Surrogate-model predictions

Formula; Symmetry; System; Functional; Result
monoclinic ZrO2; -; nearest-neighbour pair of Zn at a site normally held by Zr and a single Si atom replacing Zr; ML-predicted HSE06; binding energy when E_F lies at mid-gap 0.68 eV
ferroelectric orthorhombic HfO2; -; nearest-neighbour configuration of substitutional K on the Hf site and one Sr atom in place of a host Hf atom; ML-HSE06; binding energy (Fermi level at the host's own trapped hole's level) -1.14 eV
bixbyite Y2O3; -; extra, interstitial C atom beside Hf substituting for Y; ML-predicted HSE06; binding energy for Hf_Y(0) + C_i(-2) → Hf_Y–C_i(-2) 0.74 eV
β-Ga2O3; -; substitutional Al on the Ga sublattice next to substitutional Cu on the Ga sublattice; surrogate HSE06; binding energy (Fermi level at the conduction band's bottom) 0.03 eV
InGaZnO4; P2/m; one Zn atom in place of a host Ga atom next to Ca occupying one In site, an ordered alloy; ML-estimated HSE06; binding energy (positive if they attract) (Ca_In(-1) + Zn_Ga(-1) → Ca_In–Zn_Ga(-2)) -0.39 eV
2H-MoS2; P63/mmc; nearest-neighbour pair of an extra Ni atom between lattice sites and one Cl atom in place of a host S atom; surrogate HSE06; complex binding energy, Cl_S(+1) + Ni_i(0) → Cl_S–Ni_i(+1) 0.05 eV
tetragonal SrTiO3; -; P on O's site next to interstitial Fe; ML-estimated HSE06; fixed-charge binding energy for P_O(+5) + Fe_i(+3) → P_O–Fe_i(+8) -0.46 eV
Hf0.5Zr0.5O2 in hafnia's polar orthorhombic form, with Hf and Zr in alternate (001) planes; -; Ta_Zr substitutional defect immediately neighbouring Ti at a site normally held by Hf; ML-HSE06; stabilization energy of the pair in Ta_Zr(0) + Ti_Hf(-2) → Ta_Zr–Ti_Hf(-2) 0.17 eV
4H-SiC; -; C on Si's site next to Sn on C's site; surrogate HSE06; binding energy when E_F lies at the valence band's top 2.3 eV
zinc-blende GaAs; F-43m; extra H atom between lattice sites next to Cl substituting for As; ML-HSE06; binding energy (positive if they attract) (between neutral defects) 1.79 eV
Si-I; -; Ag on Si's site next to interstitial Li; ML-HSE06; binding energy (positive if they attract) (Fermi level at the valence band's top) 0.26 eV
CuAu-type InGaAs2; -; beryllium atom occupying an indium site paired with a Sn_Ga substitution, an ordered alloy; surrogate HSE06; binding energy (positive if they attract) (Be_In(-1) + Sn_Ga(+1) → Be_In–Sn_Ga(0)) 0.32 eV
zinc-blende SiGe; F-43m; nearest-neighbour pair of a single B atom replacing Si and an extra Ni atom between lattice sites, an ordered alloy; ML-HSE06; pair binding energy at total charge +1 0.56 eV
α-quartz SiO2; P3221; Li atom at an interstitial site beside Nb on the Si site; estimated HSE06; binding energy for Nb_Si(-1) + Li_i(-1) → Nb_Si–Li_i(-2) 0.49 eV
bixbyite Sc2O3; -; single Ga atom replacing Sc directly beside a single H interstitial; surrogate HSE06; binding energy (positive if they attract) (Ga_Sc(0) + H_i(-1) → Ga_Sc–H_i(-1)) 0.34 eV
wurtzite AlN; P63mc; C on N's site next to Cl on N's site; surrogate HSE06; pair binding energy for a Fermi level at the conduction band's bottom 0.32 eV
zinc-blende CdTe; F-43m; single Br atom replacing Te in the first coordination shell of the Ga-on-Cd substitution; ML-HSE06; binding energy associated with Br_Te(+1) + Ga_Cd(+1) + 2 e⁻ → Br_Te–Ga_Cd(0) -0.04 eV
hexagonal La2O3; -; Ta at a La site beside C on the O site; ML-HSE06; stabilization energy of the pair in C_O(0) + Ta_La(+2) → C_O–Ta_La(+2) 1.32 eV
alpha-Al2O3; R-3c; Nb_Al-Co_i complex; ML-HSE06; energy lowering upon pairing, Nb_Al(+2) + Co_i(+3) → Nb_Al–Co_i(+5) -2.03 eV
bixbyite In2O3; Ia-3; O vacancy beside a Ga atom occupying an In site; ML-predicted HSE06; Fermi-level-dependent binding energy at the conduction band's bottom 0.41 eV
wurtzite GaN; P63mc; Fe on Ga's site next to Zr on Ga's site; ML-predicted HSE06; binding energy (positive if they attract) (Fermi level at the valence band's top) 0.09 eV
germanium; -; C on Ge's site next to interstitial Fe; ML-predicted HSE06; binding energy evaluated at mid-gap 0.1 eV
B4 ZnO; -; complex of substitutional Ag on the Zn sublattice and a Be atom at an interstitial site; estimated HSE06; binding energy (positive if they attract) (Fermi level at mid-gap) 1.71 eV
HfSiO4; I41/amd; nearest-neighbour pair of Mn on the Hf sublattice and the N interstitial; ML-estimated HSE06; binding energy (positive if they attract) (Mn_Hf(+1) + N_i(+2) → Mn_Hf–N_i(+3)) 0.25 eV